Cr4In3Si3C3 in P2/m by ML-DFT (r2SCAN) → E_coh per atom 4.48 eV per atom
Ca2Ta in P-3m1 by ML-DFT (r2SCAN) → E_coh per atom 3.76 eV per atom
Hf3Al17Fe2Ir18 in Immm by ML-DFT (r2SCAN) → E_coh per atom 6.42 eV per atom
LiBe3O4 in Im-3m by ML-DFT (r2SCAN) → E_coh per atom 5.39 eV per atom
Y3Ni2Pt2 in C2/m by ML-DFT (r2SCAN) → E_coh per atom 5.57 eV per atom
TaVO3F4 in Pm by ML-DFT (r2SCAN) → E_coh per atom 5.80 eV per atom
KRb3Zr2Se6 in C2/m by ML-r2SCAN+rVV10 → E_coh per atom 4.22 eV per atom
Ta4Pt2Sn5 in P2/m by ML-DFT (r2SCAN) → E_coh per atom 5.58 eV per atom
Ra2As2O5 in P21/c by ML-DFT (r2SCAN) → E_coh per atom 4.69 eV per atom
Ti2AgAu7 in P-4m2 by ML-DFT (r2SCAN) → E_coh per atom 3.86 eV per atom
K2ZnThTe4 in P2/m by ML-r2SCAN+rVV10 → E_coh per atom 3.63 eV per atom
Cd2GdCu2GaO7 in Ima2 by ML-DFT (r2SCAN) → E_coh per atom 4.50 eV per atom
Pt7Pd in Fm-3m by ML-DFT (r2SCAN) → E_coh per atom 5.49 eV per atom
Sr4MoN4 in P2_1 by ML-DFT (r2SCAN) → E_coh per atom 4.46 eV per atom
ScCoBAs in P4/nmm by ML-DFT (r2SCAN) → E_coh per atom 5.14 eV per atom
KCu6P2Pt2Se7 in R3m by ML-DFT (r2SCAN) → E_coh per atom 3.71 eV per atom
BaCa2SnS4 in P2/m by ML-r2SCAN+rVV10 → E_coh per atom 4.69 eV per atom
Sr5Ca3Br12 in P-62m by ML-r2SCAN+rVV10 → E_coh per atom 3.95 eV per atom
perovskite YScO3 by ML-DFT (r2SCAN) → E_coh per atom 7.18 eV per atom
TeBi3 in C222 by ML-r2SCAN+rVV10 → E_coh per atom 2.52 eV per atom
ScPt6Ge6 in P-62m by ML-DFT (r2SCAN) → E_coh per atom 5.28 eV per atom
PtSn2MoTe4 in P2/m by ML-r2SCAN+rVV10 → E_coh per atom 3.86 eV per atom
Ca3SbP in C2/c by ML-r2SCAN+rVV10 → E_coh per atom 3.85 eV per atom
Ba2MnO4 in I4/mmm by ML-r2SCAN+rVV10 → E_coh per atom 5.46 eV per atom
Ca2ScPt7Si3 in I-4m2 by ML-DFT (r2SCAN) → E_coh per atom 5.88 eV per atom
BaCaMg2O4 in I-42m by ML-DFT (r2SCAN) → E_coh per atom 5.19 eV per atom
Ca3Ni14Ge14IrPd7 in Ima2 by ML-DFT (r2SCAN) → E_coh per atom 4.60 eV per atom
Li2TlBi2F10 in P4/mbm by ML-DFT (r2SCAN) → E_coh per atom 3.83 eV per atom
Si12H20Ge2O2 in P2_1/c by ML-r2SCAN+rVV10 → E_coh per atom 3.57 eV per atom
La3Rh7Ni2 in R3 by ML-DFT (r2SCAN) → E_coh per atom 5.45 eV per atom
SrMgTe2 in P3m1 by ML-r2SCAN+rVV10 → E_coh per atom 3.61 eV per atom
Ba2SbF2 in I4/mmm by ML-r2SCAN+rVV10 → E_coh per atom 4.90 eV per atom